SrCoO2 in No. 59 by ML-r²SCAN+rVV10 -> estimated rate of change of the minimum vertical gap with the natural logarithm of volume 2.4 eV
CaYAlSnTe5 in Pna21 by ML-r²SCAN+rVV10 -> estimated rate of change of the minimum vertical gap with the natural logarithm of volume 2.3 eV
C7H13Cl3ZnN2 in Cc by ML-r²SCAN+rVV10 -> estimated rate of change of the minimum vertical gap with the natural logarithm of volume 0.2 eV
CsMn(SO4)2 in No. 146 by ML-r2SCAN -> estimated rate of change of the minimum vertical gap with the natural logarithm of volume -0.2 eV
Ba3Ca3Ga2As6 in No. 140 by ML-r²SCAN+rVV10 -> estimated rate of change of the minimum vertical gap with the natural logarithm of volume 0.7 eV
MgSn(PO4)2 in C2/m by ML-r2SCAN -> estimated rate of change of the minimum vertical gap with the natural logarithm of volume -3.0 eV
Co6Fe5O15 in No. 1 by ML-r²SCAN+U -> estimated rate of change of the minimum vertical gap with the natural logarithm of volume 1.6 eV
In2Mn2O7 in No. 12 by ML-r2SCAN -> estimated rate of change of the minimum vertical gap with the natural logarithm of volume -3.9 eV
KAgCO3 in No. 54 by ML-r²SCAN+U -> estimated rate of change of the minimum vertical gap with the natural logarithm of volume -0.9 eV
Tl2In3Pb10I25 in No. 121 by ML-r²SCAN+rVV10 -> estimated rate of change of the minimum vertical gap with the natural logarithm of volume 1.8 eV
Ca14V9CoSn7O48 in C2/c by ML-r²SCAN+U -> estimated rate of change of the minimum vertical gap with the natural logarithm of volume 0.2 eV
SrMg(AsO4)F in No. 15 by ML-r2SCAN -> estimated rate of change of the minimum vertical gap with the natural logarithm of volume -5.1 eV
TlYGeS4 in No. 11 by ML-r²SCAN+rVV10 -> estimated rate of change of the minimum vertical gap with the natural logarithm of volume 2.3 eV
Pa2Zn6CdI6Br16 in No. 115 by ML-r²SCAN+rVV10 -> estimated rate of change of the minimum vertical gap with the natural logarithm of volume 0.2 eV
SrCrTiO6 in No. 163 by ML-r2SCAN -> estimated rate of change of the minimum vertical gap with the natural logarithm of volume -0.7 eV
K3Nb2Br9 in No. 194 by ML-r²SCAN+rVV10 -> estimated rate of change of the minimum vertical gap with the natural logarithm of volume 0.6 eV